According to ML-r²SCAN+rVV10, the (110) surface of Cs2PtCl6 (Fm-3m) (from the bulk band edges) has an ionization potential (IP) of 7.36 eV.